crystalline W₃Au deposited on ZrO₂ was studied in ML-r2SCAN (remark: a learned potential made the glass; this method failed a lab check), where its effective work function equals 4.1 eV. Ni3Ti on amorphous SiO2 was studied in ML-r2SCAN (remark: a learned potential made the glass; this method failed a lab check), where its effective work function equals 4.2 eV. Within ML-r2SCAN, V₃Ni deposited on ZrO₂ (remark: a learned potential made the glass; this method failed a lab check) is found to have an effective work function of 4.0 eV. largely disordered ScTc deposited on HfSiO₄, with 4.5 O/nm² at the interface was studied in ML-r2SCAN (remark: a learned potential made the glass; this method failed a lab check), where its effective work function equals 3.8 eV. Within ML-r2SCAN, crystalline MoTaN₂ deposited on HfSiO₄ (remark: a learned potential made the glass; this method failed a lab check) is found to have an effective work function of 4.9 eV. Within ML-r2SCAN, NiSi₃ deposited on ZrO₂ (remark: a learned potential made the glass; this method failed a lab check) is found to have an effective work function of 3.9 eV. Within ML-r2SCAN, RhW on amorphous HfO2 (remark: a learned potential made the glass; this method failed a lab check) is found to have an effective work function of 4.2 eV. Within ML-r2SCAN, Ti3Cu on amorphous HfO2 with 7 O/nm² between them (remark: a learned potential made the glass; this method failed a lab check) is found to have an effective work function of 3.7 eV. Rh₃Zr deposited on SiO₂ was studied in ML-r2SCAN (remark: a learned potential made the glass; this method failed a lab check), where its effective work function equals 4.3 eV. Sr₃Cd deposited on HfO₂ was studied in ML-r2SCAN (remark: a learned potential made the glass; this method failed a lab check), where its effective work function equals 3.2 eV. Within ML-r2SCAN, Ca₃Mo deposited on ZrO₂ (remark: a learned potential made the glass; this method failed a lab check) is found to have an effective work function of 3.6 eV. CuZn deposited on HfSiO₄ was studied in ML-r2SCAN (remark: a learned potential made the glass; this method failed a lab check), where its effective work function equals 4.1 eV.